ML estimates (not calculations)

We ran ML-r2SCAN on a learned potential's paths on Ti vacancy migration in AgTiMoO6 (space group P1) (ion charge: 2, path: the easiest) and found that its diffusion energy barrier is 1.90 eV.

We ran ML-DFT (r2SCAN) on a-Sc44Se34As16Zr6 (remark: a learned potential made the glass) and found that its static relative permittivity is 18.4.

We ran ML-DFT (r2SCAN) on the (211) surface of Y2TiZnAs2O2 (space group P-4m2) and found that its surface energy is 0.92 J m⁻².

We ran ML-r2SCAN+rVV10 with HSE06 band edges on the fluorite-type CdF2(110)/Ni(001) interface and found that its Schottky barrier height for electrons is 0.55 eV.

When amorphous As87Al13 oxide is calculated with ML-DFT (r2SCAN) (remark: a learned potential made the glass), the formation energy E_f is -1.97 eV atom⁻¹.

When a W/α-Ga2O3(0001) Schottky contact is calculated with ML-DFT (r2SCAN), the interfacial energy is 0.80 J m⁻².

When Zr in dilute solid solution in Ru (space group P6_3/mmc) is calculated with ML-DFT (r2SCAN), the solution energy referenced to the solute's elemental chemical potential is -0.27 eV.

We ran ML-r2SCAN+rVV10 on the BaNaLiCaY2Cl12 (0001) surface (space group P-31c) and found that its valence band maximum below the vacuum level is 7.97 eV.

We ran ML-DFT (r2SCAN) on VGe2W3Se6S2 (space group P-1) (remark: without LO-TO splitting) and found that its highest Γ-point phonon frequency is 380 cm⁻¹.

When amorphous Sb83Ta17 oxynitride with 29% N is calculated with ML-DFT (r2SCAN) (remark: a learned potential made the glass), the predicted bandgap energy with band tails included is 2.09 eV.

When the (100) surface of Pt2IrCu (space group P21) is calculated with ML-r2SCAN+rVV10, the work function φ is 5.40 eV.

We ran ML-DFT (r2SCAN) on Mn2Au8Cu (space group C2/m) and found that its formation energy from the elements is -0.13 eV atom⁻¹.